## Si$_{6}$Ge$_{5}$ (R$\bar{3}$c, rhombohedral), antimony at the germanium position (Sb$_\text{Ge}$)
ML-HSE06 results
remark: further charges may be stable
(+/0) level relative to the valence band maximum: 0.99 eV

## Cs$_{2}$PrReO$_{6}$ (P2$_{1}$/c, monoclinic), (110)-oriented surface
ML-r²SCAN results
surface formation energy: 0.57 J m-2

## WNi$_{4}$ on a ZnS (110) substrate
ML-r²SCAN results
interface energy: 1.42 J m-2

## VN (100) contact on Ag$_{2}$O (100)
ML-r²SCAN+rVV10 with HSE06 band edges results
remark: this method failed a lab check
Schottky barrier height for electrons: -0.01 eV

## β-Ga2O3/β-Al0.25Ga1.75O3 on β-Al0.75Ga1.25O3(010)
an ML model of a dielectric-dependent hybrid + spin-orbit coupling results
remark: this method failed a lab check
VBO (β-Ga$_{2}$O$_{3}$ relative to β-Al$_{0.25}$Ga$_{1.75}$O$_{3}$): -0.03 eV

## NiMnSb (111) contact on SrBi$_{2}$O$_{4}$ (100)
ML-r²SCAN+rVV10 with HSE06 band edges results
remark: this method failed a lab check
Schottky barrier height for electrons: 0.63 eV

## C2H6O2S (Cmcm)
ML-r²SCAN+rVV10 results
electron effective mass: 0.92 m₀

## SiF$_{4}$ (silicon(IV) fluoride) (I$\bar{4}$3m, cubic), (310)-oriented surface, from the bulk band edges
ML-r²SCAN results
valence band maximum below the vacuum level: 10.80 eV

## Ba$_{5}$La$_{2}$SI$_{2}$O$_{18}$ (C2/c, monoclinic)
ML-r²SCAN results
electron effective mass: 1.31 m₀

## non-crystalline Si-Zr-O-N (cation ratio Si:Zr = 89:11, N/(N+O) = 0.29)
ML-r²SCAN with HSE06's shift results
remark: a learned potential made the glass; this method failed a lab check
estimated optical gap E$_{opt}$ from Tauc extrapolation: 4.27 eV

## RaAl$_{2}$S$_{4}$ (Cccm, orthorhombic)
ML-r²SCAN and r²SCAN+rVV10 results
static relative permittivity: 7.5

## β-Al$_{0.75}$Ga$_{1.25}$O$_{3}$/β-Al$_{1.25}$In$_{0.25}$Ga$_{0.5}$O$_{3}$ heterostructure, coherently strained to (010)-oriented β-Al$_{0.75}$In$_{0.5}$Ga$_{0.75}$O$_{3}$
an ML model of a dielectric-dependent hybrid + spin-orbit coupling results
remark: this method failed a lab check
VBO (β-Al$_{0.75}$Ga$_{1.25}$O$_{3}$ relative to β-Al$_{1.25}$In$_{0.25}$Ga$_{0.5}$O$_{3}$): 0.19 eV